Estimated by a model fitted to DFT

| Formula | Symmetry | System | Functional | Result |
|---|---|---|---|---|
| wurtzite GaN | - | substitutional As impurity at the Ga site neighboring a vanadium interstitial defect | surrogate HSE06 | pair binding energy for As_Ga^{0} + vanadium_i^{+} → (As_Ga–vanadium_i)^{+} (isolated defects minus complex) 1.3 eV |
| monoclinic HfO2 | P21/c | Li at an interstitial site and the Be_Hf substitutional defect side by side | ML-HSE06 | binding energy (positive if they attract) (Be_Hf(-2) + Li_i(+1) → Be_Hf–Li_i(-1)) 1.81 eV |
| β-Ga2O3 | - | Re_Ga-Si_Ga complex | ML-estimated HSE06 | fixed-charge binding energy for Re_Ga(+1) + Si_Ga(+1) → Re_Ga–Si_Ga(+2) -0.33 eV |
| cubic BN | - | substitutional C on the B site next to substitutional Cl on the N site | ML-predicted HSE06 | binding energy, neutral complex from neutral partners 3.06 eV |
| CaF2 | Fm-3m | first-neighbour pair formed by substitutional W on the Ca site and a single Sn atom replacing Ca | ML-estimated HSE06 | binding energy, neutral complex from neutral partners 0.91 eV |
| diamond-cubic Ge | Fd-3m | Ge vacancy beside a Bi atom occupying a Ge site | surrogate HSE06 | fixed-charge binding energy for Bi_Ge(+1) + v_Ge(-2) → Bi_Ge–v_Ge(-1) 1.48 eV |
| zinc-blende InP | F-43m | La atom occupying an In site beside B substituting for In | estimated HSE06 | binding energy in the neutral charge state 0.25 eV |
| α-quartz SiO2 | - | interstitial Cu immediately neighbouring one Na atom in an interstitial position | surrogate HSE06 | binding energy of the +2 complex -0.97 eV |
| zinc-blende GaSb | - | Cu on Ga's site next to a vacancy of Ga | ML-estimated HSE06 | binding energy when E_F lies at mid-gap -0.08 eV |
| 4H-SiC | - | Si at a C site paired with a C vacancy | surrogate HSE06 | binding energy (attraction positive) for Si_C(0) + v_C(-2) → Si_C–v_C(-2) 1.37 eV |
| sinoite (Si2N2O) | - | vacancy on the O site paired with a Na atom at an interstitial site | ML-HSE06 | binding energy (positive if they attract) (v_O(0) + Na_i(+1) → v_O–Na_i(+1)) 0.54 eV |
| w-AlN | - | Li substituting for Al next to interstitial K | ML-estimated HSE06 | binding energy (positive if they attract) (Fermi level at the valence band's top) 0.47 eV |
| bulk 2H-MoS2 | - | complex of the Na interstitial and the Sr-on-Mo substitution at nearest-neighbour separation | ML-estimated HSE06 | energy released by the reaction Sr_Mo(-1) + Na_i(+1) → Sr_Mo–Na_i(0) 0.6 eV |
| Hf0.5Zr0.5O2 in hafnia's polar orthorhombic form, with Hf and Zr in alternate (001) planes | - | substitutional W on the Hf site as a nearest neighbour of Ta at a site normally held by Hf | estimated HSE06 | complex binding energy for total charge -1 0.31 eV |
| InGaZnO4 | P2/m | La on In's site next to interstitial O, an ordered alloy | ML-predicted HSE06 | binding energy (positive if they attract) (La_In(0) + O_i(-2) → La_In–O_i(-2)) 0.62 eV |
| ZB GaAs | - | Sc_Ga-Cr_i complex | estimated HSE06 | binding energy, neutral complex from neutral partners 0.25 eV |
| cubic diamond (C) | - | interstitial Fe next to interstitial Ni | ML-estimated HSE06 | charge-neutral pair binding energy 1.88 eV |
| rutile GeO2 | - | single Te atom replacing O and a single Ta atom replacing Ge on neighbouring sites | surrogate HSE06 | charge-conserving binding energy for Ta_Ge(+1) + Te_O(0) → Ta_Ge–Te_O(+1) 0.04 eV |
| anatase TiO2 | - | complex of substitutional Hf on the Ti sublattice and O on the Ti site | ML-HSE06 | binding energy (positive if they attract) (Fermi level at the host's own trapped hole's level) 0.22 eV |
| 3C-GaP | - | nearest-neighbour configuration of one Sn atom in place of a host Ga atom and Cl occupying one P site | surrogate HSE06 | energy gain upon Cl_P(0) + Sn_Ga(+1) + 2 e⁻ → Cl_P–Sn_Ga(-1) 0.73 eV |
| diamond cubic Si | Fd-3m | Au_Si-Ni_i complex | ML-predicted HSE06 | binding energy in the neutral charge state 0.64 eV |
| periclase (MgO) | - | Cu_i defect and one Be atom in an interstitial position on neighbouring sites | surrogate HSE06 | binding energy (positive if they attract) (Be_i(+2) + Cu_i(+1) → Be_i–Cu_i(+3)) -0.46 eV |
| cubic Y2O3 | Ia-3 | Y atom at an interstitial site beside substitutional Ba on the Y sublattice | estimated HSE06 | pair binding energy (Ba_Y(-1) + Y_i(+3) → Ba_Y–Y_i(+2)) 1.22 eV |
| SiGe, ordered as zinc blende (the real alloy is random) | - | nearest-neighbor pair of a Ru_Si substitution and B in place of one Ge atom | estimated HSE06 | binding energy with the Fermi level at the valence band's top 0.69 eV |
| monoclinic ZrO2 | - | nearest-neighbour pair of N on the O sublattice and one Sn atom in place of a host Zr atom | ML-predicted HSE06 | neutral complex dissociation energy 0.37 eV |
| HfSiO4 | I41/amd | C at a Si site next to Na substituting for Hf | ML-estimated HSE06 | fixed-charge binding energy (q = -2) 1.23 eV |
| α-Al2O3 | R-3c | Ni_Al-Ti_Al complex | ML-estimated HSE06 | binding energy with pair and constituents neutral 2.66 eV |
| A-La2O3 | - | complex of cadmium at a lanthanum site and lithium at a lanthanum site | ML-estimated HSE06 | binding energy (positive if they attract) (Cd_La(-1) + Li_La(-2) → Cd_La–Li_La(-3)) 0.03 eV |
| bixbyite Sc2O3 | - | complex of gallium in place of one scandium atom and a S_O substitution | estimated HSE06 | binding energy (positive if they attract) (Ga_Sc(-2) + S_O(0) → Ga_Sc–S_O(-2)) 0.95 eV |
| bulk 2H-WSe2 | - | interstitial Be next to interstitial H | ML-estimated HSE06 | binding energy for E_F pinned at the conduction band's bottom 0.98 eV |
| wurtzite ZnO | P63mc | Sr_Zn substitution beside a Si_O substitution | ML-predicted HSE06 | binding energy associated with Si_O(0) + Sr_Zn(0) → Si_O–Sr_Zn(0) -0.15 eV |
| cuprite Cu2O | - | C on Cu's site next to F on O's site | ML-HSE06 | binding energy (positive if they attract) (C_Cu(0) + F_O(-1) → C_Cu–F_O(-1)) 0.89 eV |